# Predictions of a model fitted to DFT for known or invented materials (not calculations)

| Formula | Symmetry | Case | Functional | Remark | Result |
|---|---|---|---|---|---|
| triclinic Ge₅Si₁₁ | P1 | B atom occupying a Ge lattice site | ML-HSE06 | further charges may be stable | (0/−1) thermodynamic transition level above the valence band edge 0.02 eV |
| trigonal N₂Se₄Ta₃ | P3m1 | - | ML-HSE06 | - | estimated VBM–CBM gap 0.00 eV |
| orthorhombic Ba₃Si₄Te | Pnma | - | ML-r²SCAN+rVV10, without spin-orbit coupling, averaged at 300 K, over all directions | - | average effective mass of holes 0.92 m_0 |
| SrTiO₃–4H-SiC interface | - | - | ML-r²SCAN with hybrid band edges | a learned potential made the glass; this method failed a lab check | conduction-band offset ΔEc (SrTiO₃ relative to 4H-SiC) 0.04 eV |
| Bi6NpO12 | R-3 | - | ML-r²SCAN | - | modulus of rigidity 27.1 GPa |
| RuAl(110) deposited on NaF(001) | - | - | ML-r²SCAN+rVV10 with HSE06 band edges | - | Ec − EF at the interface 3.68 eV |
| LaIrIn | P-62m | (11-21) surface | ML-RPBE | - | RPBE-calculated adsorption energy E_ads for OH -1.07 eV |
| Si₀.₀₉₃₇₅Ge₀.₉₀₆₂₅/In₀.₀₆₂₅Ga₀.₉₃₇₅As₀.₆₈₇₅Sb₀.₃₁₂₅ heterojunction, strained to InP (001) | - | - | ML-HSE06 + SOC | this method failed a lab check | barrier height for electrons going from Si₀.₀₉₃₇₅Ge₀.₉₀₆₂₅ to In₀.₀₆₂₅Ga₀.₉₃₇₅As₀.₆₈₇₅Sb₀.₃₁₂₅ 0.10 eV |
| orthorhombic Nd₂SbTe₂ (3 1 0) | Ibam | - | ML-r²SCAN+rVV10 | - | electron work function 4.10 eV |
| glassy Se₀.₃₈Ge₀.₃As₀.₂₄S₀.₀₈ | - | - | ML-r²SCAN+D3 | a learned potential made the glass | formation energy E_f -0.08 eV/atom |
| Ba2Pd3AuSn4 | P-4m2 | - | ML-r²SCAN | - | plasma energy ħω_p 4.36 eV |
| orthorhombic strontium titanium iridium sulfide SrTi₄IrS₉ | Amm2 | - | ML-PBEsol | - | modulus of rigidity 34.9 GPa |
| tetragonal calcium ytterbium aluminum nitride CaYbAl₄N₄ | I422 | - | ML-HSE06 | - | estimated VBM–CBM gap 1.14 eV |
| Sr₀.₆Ti₀.₄O₁.₄–1L-MoS₂ interface | - | - | ML-r²SCAN with hybrid band edges | a learned potential made the glass; this method failed a lab check | conduction-band offset ΔEc (Sr₀.₆Ti₀.₄O₁.₄ relative to MoS₂) 3.42 eV |
| ScNi/InAs(110) metal-semiconductor junction | - | - | ML-r²SCAN with HSE06 band edges | this method failed a lab check | Ec − EF at the interface -0.60 eV |
| monoclinic strontium rhodium selenide SrRh₂Se₄ | P2₁/m | Au atom occupying a Rh lattice site | ML-r²SCAN+rVV10 with HSE06 band edges | further charges may be stable | (+1/0) thermodynamic transition level above the valence band edge 0.35 eV |
| β-Ga₂O₃/β-Al₁.₂₅In₀.₅Ga₀.₂₅O₃ heterojunction, strained to β-Al₀.₂₅Ga₁.₇₅O₃ (010) | - | - | an ML model of a dielectric-dependent hybrid + SOC | this method failed a lab check | barrier height for electrons going from β-Ga₂O₃ to β-Al₁.₂₅In₀.₅Ga₀.₂₅O₃ 0.37 eV |
| triclinic C₇H₇P₂O₈Pb | P1̄ | - | ML-r²SCAN+rVV10 | - | mh* 5.6 m_0 |
| cubic actinium zinc oxide Ac₄Zn₃O₉ | I2₁3 | - | ML-r²SCAN | - | bulk elastic modulus 103 GPa |
| monoclinic As₄Be₂GeSi | Pc | H in an interstitial position | an ML model of the study of a defect (r²SCAN, against HSE06's band edges) | further charges may be stable | ΔHf of the defect at EF = E_VBM + Eg/2 in its most favorable growth limit 2.07 eV |
| Rb2Sr2(SeO4)3 | P213 | - | ML-r²SCAN | without LO-TO splitting | highest phonon wavenumber at q = 0 (without LO–TO splitting) 900 cm^-1 |
| SiAgCu | P4/nmm | - | ML-r²SCAN | - | electrical resistivity at 300 K 9.5 micro-ohm cm |
| orthorhombic Ca₂YMg₃In₃ intermetallic | Cmc2₁ | - | ML-r²SCAN | - | estimated VBM–CBM gap 0.00 eV |
| rhombohedral Al₈La₂Mg₃S₁₀Te₈ | R3̄m | - | ML-DD-r²SCANH with spin-orbit coupling | - | estimated VBM–CBM gap 3.10 eV |